ML-r²SCAN predicts that the (01-1) surface plane of Ca3GaTi2Si3O14F [P-1] has an ionization energy of 6.88 eV.